Estimates, from a fitted model

For each compound: ML-estimated thermal conductivity k [W/(m K)]; ML-estimated Debye temperature [K]
Cr12Rb7Sb12 | 3.32 170
CsGdO8W2 | 2.52 282
Fe3Te5TlTm | 1.14 164
HfVC | 24.3 397
La2O10Rb2Sn3 | 3.04 447
BaNd2Zn0.95Cd0.05S5 | 0.95 279
P63/mmc AlSe | 14.1 243
Nb2PtSe6 | 4.76 205